1. In2Ni15PAu3 (110) surface (I4_1/amd): ML-r2SCAN meta-GGA electron work function 4.7 eV
2. Gd4BC2Br3 (101) surface (P2_1/m): ML-r2SCAN meta-GGA electron work function 3.1 eV
3. IrAl6Ge (321) surface (Pm-3): ML-r2SCAN meta-GGA electron work function 4.2 eV
4. SnFe5 (10-10) surface (P-3m1): ML-r2SCAN meta-GGA electron work function 4.4 eV
5. MnHf3N4 (I4/mmm), (001) surface: ML-DFT (PBEsol) electron work function 2.5 eV
6. Ni2CoSi6 (11-20) surface (P-3m1): ML-r2SCAN+rVV10 electron work function 5.0 eV
7. Cr5C2 (31-1) surface (C2/c): ML-r2SCAN meta-GGA electron work function 4.2 eV
8. Ni (10-11) surface (P6_3/mmc): ML-r2SCAN meta-GGA electron work function 4.8 eV